Crystal & Symmetry & Functional & Transverse sound speed [km/s] \\
\hline
La3Mg2Ag3Sn4Se12 & R3m & ML-r²SCAN+rVV10 & 1.78 \\
Mg8NiAs2 & Immm & ML-r2SCAN meta-GGA & 2.87 \\
Sr2TiIrO6 & Fm-3m & ML-r2SCAN meta-GGA & 3.73 \\
LiY2CuSe4 & P21/c & ML-r2SCAN meta-GGA & 2.43 \\
Tl2Ir7O10 & I-43m & ML-r2SCAN meta-GGA & 1.81 \\
Ag2YGaS4 & I-4 & ML-r²SCAN+rVV10 & 1.63 \\
Zn28Cd4Se7S & P-3m1 & ML-r2SCAN meta-GGA & 1.85 \\
Ba2MgYS4 & P2/m & ML-r²SCAN+rVV10 & 2.90 \\